Estimates, from a fitted model

For each compound: ML-estimated thermal conductivity [W/(m K)]; ML-estimated Debye θ [K]; ML-estimated volume per atom [Å³ per atom]
Yb3NbO7 is 1.59 420 12.65
Na$_8$S$_6$Sn is 1.67 290 22.9
AgKS is 1.07 220 24.4
cubic Hf$_{1.12}$Pd$_{0.98}$Sb$_{0.72}$Ge$_{0.18}$ (F-43m) is 6.4 240 18.82
BrRbS$_2$ is 0.90 150 31.3
Mn$_{0.05}$Eu$_{0.95}$Cu$_{1.82}$Sb$_2$ is 10.2 210 22.1
RbYCo2S6 is 1.63 250 22.5
Mg$_{0.08}$Cu$_{0.92}$CrO$_2$ is 4.41 470 10.87
Ba$_3$MnN$_2$O is 0.97 210 21.8
Ag$_4$As$_4$BaEuZn$_2$ is 0.97 220 21.5
BiF$_{12}$Y$_3$ is 1.57 370 13.29
Ba$_2$O$_8$P$_2$Pt is 2.60 280 15.91
Mg$_6$Nb$_{16}$P$_7$ is 9.7 400 16.48
LiY0.92Lu0.08F4 is 5.0 420 11.91
AsMnO$_3$ is 3.07 380 13.13
Ga$_4$HfSr$_2$Te$_{10}$ is 0.55 170 31.8
monoclinic Mo$_2$P$_{12}$Ti (C2/c) is 7.7 580 15.62
CoCuS$_2$ is 7.5 330 16.05
Cs2Hg3Ge2S8 is 0.487 150 28.0
RuB3 is 58 790 8.37
Cu3Sb0.98Nd0.02Se4 (I-42m) is 2.67 240 22.6
K$_3$NbSe$_4$ is 0.93 160 32.5
Ta$_2$PdS$_{5.25}$Se$_{0.75}$ is 7.8 230 19.51
FeGe$_2$HO$_6$ is 5.4 480 10.99